Output of a DFT surrogate for possibly hypothetical materials (not calculations)

According to ML-HSE06 hybrid DFT, C18H48GeSi3Sn (space group R3) has an estimated energy band gap of 5.48 eV. At the ML-HSE06 hybrid DFT level, C2H6MnO6S (space group I4mm) shows an estimated energy band gap of 5.58 eV. According to ML-HSE06 hybrid DFT, LaYPdSe3 (space group #11) has an estimated energy band gap of 0.14 eV. At the ML-HSE06 hybrid DFT level, Mg6Cd4Ge5O20 (space group C2/m) shows an estimated energy band gap of 3.79 eV. According to ML-HSE06 hybrid DFT, RaCo2P2 (space group I4/mmm) has an estimated energy band gap of 0.00 eV. At the ML-HSE06 hybrid DFT level, C20H20S4O18Tb2 (space group #2) (remark: 4f levels left out) shows an estimated energy band gap of 3.99 eV. At the ML-HSE06+D3 level, KNaCaNbAs3 (space group Pnma) shows an estimated energy band gap of 1.23 eV. According to ML-HSE06 hybrid DFT, As3ScS6 (space group #11) has an estimated energy band gap of 1.22 eV. According to ML-HSE06 hybrid DFT, CaMn(SeO4)2 (space group #119) has an estimated energy band gap of 4.51 eV. At the ML-HSE06 hybrid DFT level, C8H3BrS3 (space group #14) shows an estimated energy band gap of 2.95 eV. At the ML-HSE06 hybrid DFT level, InAgBr2Cl8 (space group #15) shows an estimated energy band gap of 1.95 eV. At the ML-HSE06 hybrid DFT level, C2H6CaF4N5 (space group P-1) shows an estimated energy band gap of 5.79 eV. At the ML-HSE06 hybrid DFT level, Cu2RuSi (space group #11) shows an estimated energy band gap of 0.00 eV. According to ML-HSE06 hybrid DFT, Ag3SnP7 (space group #11) has an estimated energy band gap of 0.96 eV. According to ML-DD-r²SCANH with spin-orbit coupling, Lu6Sc4O15 (space group #164) has an estimated energy band gap of 5.87 eV. At the ML-HSE06 hybrid DFT level, FeLi3Zn20Se32 (space group C2) shows an estimated energy band gap of 0.98 eV.